These calculated values have been blurred a little, so none is exact.

For Cl on O's site next to F on O's site in monoclinic ZrO2 (P21/c), the metastable E_CBM - E(0/1−) expected from approximate hybrid DFT (HSE06) is about -0.11 eV.
The ΔSBH for electrons for As substituting for Si in plane 5 (site 1, 4 Si neighbors) at the a-Pt0.50Si0.50/Si interface, sample 3, according to approximate r2SCAN (VASP, relaxed, k points: 6, spin orbit: False), is -1.16 eV.
Property: activation energy of diffusion; system: migration of the Zn_W–V_W pair in bcc W (Im-3m); approximate DFT (r2SCAN) value: about 5.48 eV.
Property: CBM of AlP relative to In0.0625Ga0.9375As0.25P0.75; system: the interface of In0.0625Ga0.9375As0.25P0.75 with AlP, strained to AlP (001); approximate HSE06+SOC value: -0.52 eV.
Here the migration barrier within the (0 0 1) plane for migration of the Cl_S–V_S pair in bulk 2H-MoS2 (P63/mmc, q=+1) (remark: In r2SCAN, at the highest saddle, a mostly empty level lies below the host's valence edge, so the defect may not quite hold this charge there) is given by approximate DFT (r2SCAN) as 2.86 eV.
The approximate HSE06+SOC data give the VBM of InAs0.5625P0.4375 relative to InP for the interface of InP0.4375As0.5625 with InP, strained to In0.6875Al0.3125As (001) as 0.20 eV.
We consider monolayer W0.75Mo0.25S2 stacked on monolayer In2Se3-oct (remark: this method failed a lab check: barrier for holes), for which the approximate r2SCAN+rVV10 with HSE06 band edges VBM of In2Se3-oct relative to Mo0.25W0.75S2 is about -1.0 eV.
Note that the approximate DFT (r2SCAN) association energy (Si_Hf× + N_i••• -> (Si_Hf-N_i)•••, energy cost of separating the pair) for the complex formed by a substitutional silicon impurity at the hafnium site and the nitrogen interstitial in m-HfO2 (remark: N_i can rearrange into a lower defect) is about 2.7 eV.
The approximate DFT (r2SCAN) functional places the migration barrier within the (0 0 1) plane for carbon interstitial migration in rhombohedral YOF (R-3m, q=+4) (remark: In r2SCAN a form with the displaced host atom further from the guest, or the host further rearranged, lies up to 0.2 eV below the lowest compact form; In r2SCAN the search met a form with two or more host atoms on other elements' sites, 1.8 eV under the path's top) at about 1.3 eV.
Estimated E(1+/0) - E_VBM for a vacancy of Ge next to a vacancy of O in α-quartz GeO2 (P3121) (remark: the host may rearrange around v_Ge–v_O(0); v_Ge–v_O(0) may not be converged; v_Ge–v_O can rearrange into a lower defect) (approximate DFT (r2SCAN)): 1.36 eV.
For the segregation energy per defect for a Σ27(115) grain boundary in Co with H in hole 1 and H in hole 3 and P for its tight atom, the approximate DFT (r2SCAN) value is about -0.31 eV.
Modelling sulfur in aluminum at 600 K with approximate DFT (r2SCAN), one finds that the ΔG_seg (bulk → GB) is about -0.86 eV.
Using approximate DFT (r2SCAN), we find that the highest solute-jump saddle-point energy E_sp for Al migration by the vacancy mechanism in Nb (Im-3m, bcc, on Nb's site, paired with a vacancy of Nb) is 1.11 eV.
Estimated metastable E_CBM - E(0/1−) for the complex formed by a substitutional tin impurity at the hafnium site and the copper interstitial in monoclinic HfO2 (P21/c) (approximate hybrid DFT (HSE06)): about 1.30 eV.
According to approximate hybrid DFT (HSE06), the association energy (La_Ca• + V_F• -> (La_Ca-V_F)••, energy cost of separating the pair) for the complex formed by a substitutional lanthanum impurity at the calcium site and a fluorine vacancy in CaF2 (Fm-3m) (remark: La_Ca–v_F(+2) is lower with its parts further apart) equals about -0.57 eV.
Note that the approximate r2SCAN (Ansatz, on VASP's structure, force limit: 0.015) ΔE_seg (bulk reference) for S_Si in the film at the a-Ti0.50Si0.50/Si interface (wide sample 4, site 1, coordination: 2 Ti, 4 Si) is -3.20 eV.
